The following values are all machine-learning estimates of the named functional's results, rather than calculations or measurements. Some random noise has been added.

Entry for the Sn(100)/Ti-ended Ti5Si3(0001) (Mn5Si3 structure) interface after the addition of 12.5 S atoms per square nanometre (remark: this method has passed no lab check, and failed one on pairs that react): ML-estimated r2SCAN+rVV10 work of separation (relaxed, with the impurity staying on whichever surface gives the lower energy) = about 0.83 J/m².
Turning to a single C adatom and one Ru atom in place of a host W atom on neighbouring sites in monolayer WSe2, the ML-estimated HSE06 pair binding strength (energy by which the neutral pair lies below its separate neutral constituents) amounts to 1.18 eV.
Note that the ML-estimated r2SCAN+rVV10 film-substrate work of separation (including relaxation, with the impurity remaining on the surface where it is more stable) for a layer of Os(0001) on a substrate of caesium chloride-type RuSi(110) with 7.2 atoms of H per square nanometre sandwiched between them (remark: this method has passed no lab check, and failed one on pairs that react) is 3.2 J/m².
The ML-estimated HSE06 prediction for the pair binding energy (energy of the isolated neutral defects minus that of the neutral pair) of the O interstitial paired with substitutional Mg on the Zr site at nearest-neighbour distance in ZrO2 is 0.7 eV.
Q: What is the ML-estimated HSE06 defect-pair binding energy (all species neutral, positive for attraction) for the nearest-neighbour configuration of a single vanadium interstitial and N substituting for Sb in zinc-blende GaSb? A: 2.3 eV.
If ML-estimated r2SCAN is used for the Cu(001)/ruthenium diboride-type RuB2(110) interface after the addition of a sheet density of 1.0e15 Mg atoms per cm² (remark: not checked against measurements), the resulting work of separation is 2.39 J/m².
Note on B on the Si sublattice at the V3Ge/SiGe(110) interface (remark: an idealized interface): segregation energy (negative when the best interface site is more stable than a site inside the semiconductor) with ML-estimated r2SCAN is -0.6 eV.
We consider O on the Si sublattice next to Y substituting for Ge in SiGe, ordered as zinc blende (the real alloy is random), for which the ML-estimated HSE06 complex binding energy (sum of the two neutral formation energies minus that of the neutral pair) is 3.8 eV.
If ML-estimated HSE06 is used for the nearest-neighbour pair of the N interstitial and Ba occupying one Si site in SiGe (F-43m), the resulting neutral-pair binding energy is 1.58 eV.
Here the work of separation for an overlayer of Co(0001) on Y2O3(110) (bixbyite structure) with O impurities at 6.3e14 cm⁻² at the buried interface (remark: this method failed a lab check: a work of adhesion's change between two substrates) is given by ML-estimated r2SCAN+rVV10 as about 1.03 J/m².
The predicted stepwise interstitial binding energy for the Co_i defect held at a vacant site bordered by four S in substitutional positions in silicon (remark: all defects neutral), using ML-estimated HSE06, is 0.8 eV.
In the ML-estimated r2SCAN description of the Zr interstitial at the interface of WB2 on Si(111) (remark: an idealized interface), the segregation energy (negative when the best interface site is more stable than a site inside the semiconductor) is -3.66 eV.
The ML-estimated HSE06 data give the binding energy (neutral pair relative to its separate neutral parts, positive if bound) for the Fe_Zn substitutional defect immediately neighbouring an interstitial H atom in ZnSe as 1.94 eV.
Note on the Sb-on-Ge substitution at the boundary between Ge(111) and a film of Cr3Ge (A15) (remark: an idealized interface): interface segregation energy (referenced to the dopant inside the semiconductor, negative if the best interface site attracts it) with ML-estimated r2SCAN is -0.8 eV.
